Surrogate-model predictions

Formula & Method & Remark & Work of separation W$_{sep}$ [J/m²] \\
\hline
Cu$_{3}$Au(100)/Ba$_{2}$Nb$_{5}$O$_{9}$(001) & ML-predicted r2SCAN+rVV10 & - & 1.35 \\
LuIr$_{2}$(111)/Ca$_{2}$Sn(100) & ML-predicted r2SCAN+rVV10 & this method failed a lab check: work of separation & 2.57 \\
Hf(10$\bar{1}$0)/HgF$_{2}$(100) & ML-predicted r2SCAN+rVV10 & this method failed a lab check: work of separation & 5.82 \\
MgAu(110)/Li$_{2}$Se(111) & ML-predicted r2SCAN+rVV10 & this method failed a lab check: work of separation & 0.53 \\
Ti(0001) on Sn-ended Ti2SnC(0001) (211 MAX structure) & ML-predicted r2SCAN+rVV10 & this method has passed no lab check, and failed one on pairs that react & 3.6 \\
Bi$_{4}$Se$_{3}$(0001)/BeSe(100) & ML-predicted r2SCAN+rVV10 & this method failed a lab check: work of separation & 0.34 \\
MoO$_{3}$(100)/K$_{2}$PtS$_{2}$(011) & ML-predicted r2SCAN+rVV10 & - & 0.59 \\
Zr$_{5}$Te$_{6}$(11$\bar{2}$0)/Nb$_{3}$Si$_{2}$(100) & ML-predicted r2SCAN+rVV10 & - & 3.27 \\